Approximate values: calculated results with some random noise added.

Based on approximate r²SCAN, the solute segregation energy at the strongest trapping site for iridium containing dissolved strontium at 750 kelvin is estimated at -3.06 eV.
The predicted solute segregation energy at the strongest trapping site for tungsten containing dissolved oxygen at 700 kelvin, using approximate r²SCAN, is -4.01 eV.
Our approximate r²SCAN estimate of the solute segregation energy at the strongest trapping site for P in Ru at 600 K is -1.76 eV.
The approximate r²SCAN value of the solute segregation energy at the strongest trapping site for tungsten containing dissolved manganese at 400 kelvin is about -1.00 eV.
